Estimated by a model fitted to DFT

ML-estimated HSE06 hybrid DFT run on antiferrodistortive STO, complex of an In dopant on a Ti site and a Sc dopant on a Ti site finished: binding energy (positive if they attract) (Fermi level at the host's own trapped hole's level) = 0 eV
ML-HSE06 hybrid DFT run on 4H-silicon carbide, complex of a Bi dopant on a Si site and a Cl dopant on a C site finished: binding energy (positive if they attract) (Fermi level at mid-gap) = 0.54 eV
ML-predicted HSE06 hybrid DFT run on α-germanium, complex of Cr on a lattice site and Si on a lattice site finished: binding energy (positive if they attract) (between neutral defects) = -0.04 eV
ML-estimated HSE06 hybrid DFT run on diamond cubic silicon (space group Fd-3m), complex of Ge on a lattice site and an interstitial vanadium atom (remark: shallow levels aren't counted) finished: transition level above valence band (+2/+1) = 0.38 eV
ML-predicted HSE06 hybrid DFT run on α-aluminum oxide (space group R-3c), complex of a N dopant on an O site and an interstitial C atom (remark: shallow levels aren't counted) finished: transition level above valence band (0/-1) = 4.9 eV
ML-estimated r2SCAN meta-GGA run on MoS2 (space group P63/mmc), P migration by the interstitial mechanism, bulk 2H, charge -1 finished: migration barrier = 1.05 eV
ML-estimated HSE06 hybrid DFT run on wurtzite gallium nitride, complex of a Cd dopant on a Ga site and an interstitial K atom finished: binding energy (positive if they attract) (between neutral defects) = 3.37 eV
ML-estimated HSE06 hybrid DFT run on ordered Hf₀.₅Zr₀.₅O₂ (space group Pc), complex of a Sc dopant on a Hf site and an interstitial Fe atom, alloy in an ordered configuration finished: binding energy (positive if they attract) (Sc_Hf(-1) + Fe_i(0) → Sc_Hf–Fe_i(-1)) = 0.18 eV
estimated HSE06 hybrid DFT run on bixbyite In2O3 (space group Ia-3), C on O's site next to P on In's site (remark: shallow levels aren't counted) finished: transition level above valence band (+5/+4) = 1.41 eV
estimated HSE06 hybrid DFT run on rutile germania (space group P4₂/mnm), complex of a F dopant on an O site and an interstitial Li atom finished: binding energy (positive if they attract) (F_O(+1) + Li_i(+1) + 2 e⁻ → F_O–Li_i(0)) = -0.14 eV
ML-predicted HSE06 hybrid DFT run on HfSiO4 (space group I41/amd), Mo on Si's site next to a vacancy of O (remark: shallow levels aren't counted) finished: transition level above valence band (+4/+2) = 1.7 eV
ML-predicted HSE06 hybrid DFT run on HfO2 (space group Pca21), N on O's site next to interstitial Be finished: binding energy (positive if they attract) (N_O(+5) + Be_i(+2) → N_O–Be_i(+7)) = -1.09 eV
ML-r2SCAN meta-GGA run on orthorhombic disilicon dinitride oxide (space group Cmc2₁), interstitial Mn (Mnᵢ) diffusion, neutral finished: migration barrier = 0.42 eV
surrogate HSE06 hybrid DFT run on monoclinic zirconium dioxide, complex of a K dopant on a Zr site and a Si dopant on a Zr site finished: binding energy (positive if they attract) (Fermi level at the host's own trapped hole's level) = 1.21 eV
surrogate r2SCAN meta-GGA run on ordered crystalline IGZO (space group P2/m), interstitial vanadium diffusion, +2 charge state finished: migration barrier = 1.12 eV
ML-estimated HSE06 hybrid DFT run on rutile SnO2 (space group P42/mnm), C on Sn's site next to Mg on Sn's site (remark: shallow levels aren't counted) finished: transition level above valence band (-1/-2) = 1.71 eV